# Estimates from a network trained on simulations for known or invented materials

Q: What does ML-DFT-r2SCAN give for monoclinic TlGeF5 in C2/c, monoclinic (remark: without LO-TO splitting)?
A: The top optical phonon is 663 cm⁻¹.

Task: estimate the ML-r2SCAN+rVV10 result for rhombohedral Ga2AgI6 in R-3, rhombohedral (remark: without LO-TO splitting).
Answer: top optical phonon 214 cm⁻¹

Q: What does ML-r2SCAN+rVV10 give for triclinic Nb2MoO8 in P1, triclinic (remark: without LO-TO splitting)?
A: The top optical phonon is 988 cm⁻¹.

Q: What does ML-DFT-r2SCAN give for hexagonal Ti5Tl3 in P63/mcm, hexagonal (remark: without LO-TO splitting)?
A: The top optical phonon is 269 cm⁻¹.